Crystal & Symmetry & Method & Solar energy absorption of an opaque layer [%] \\
\hline
tetragonal Ti2Nb2Ni3Rh9 & No. 119 & ML-r2SCAN & 35.2 \\
Zr3WRu2 & Cmmm & ML-r2SCAN & 40.2 \\
MgSn4P2 & P42/mnm & ML-r2SCAN & 49.0 \\
Pt5Au6Sn & Immm & ML-r2SCAN & 33.9 \\
cubic Y3Ru4Ga4 & No. 217 & ML-r2SCAN & 43.0 \\
Zr3Ir2SnZn2Al & Amm2 & ML-r2SCAN & 43.8 \\
YRh2B2C & I4/mmm & ML-r2SCAN & 44.9 \\
tetragonal Y3Al16In15Cu3Ag2 & No. 123 & ML-r2SCAN & 22.9 \\
Ba2Pt4Al3 & Cmce & ML-r2SCAN & 42.8 \\
tetragonal Co5Pd4 & No. 139 & ML-r2SCAN & 27.6 \\
hexagonal Na3BaCa3 & No. 187 & ML-r2SCAN & 25.4 \\
cubic Mn3InB & No. 221 & ML-r2SCAN & 48.5 \\
tetragonal MgCu4P2 & No. 136 & ML-r2SCAN & 52.2 \\
tetragonal CuAmOSe & No. 129 & ML-r2SCAN & 75.8 \\
tetragonal Ba2Pt4ZrSb3 & No. 115 & ML-r2SCAN & 51.9 \\
orthorhombic Mg9Nb5In3Ga3Os6 & No. 71 & ML-r2SCAN & 43.4 \\
monoclinic Mg8IrCu2 & No. 12 & ML-r2SCAN & 25.5 \\
orthorhombic Hf3TaN & No. 31 & ML-r2SCAN & 44.9 \\
triclinic Zr2Al5VFePd13 & No. 2 & ML-r2SCAN & 41.2 \\
Mn6C3N & R3 & ML-r2SCAN & 45.3 \\
monoclinic Pd2Ag5Pt5 & No. 12 & ML-r2SCAN & 30.0 \\
orthorhombic Zr2Ni5Al & No. 55 & ML-r2SCAN & 43.1 \\
monoclinic Ta2Cu6PtRh2Pb & No. 6 & ML-r2SCAN & 42.8 \\
Zr2PtZn & P4/mmm & ML-r2SCAN & 39.7 \\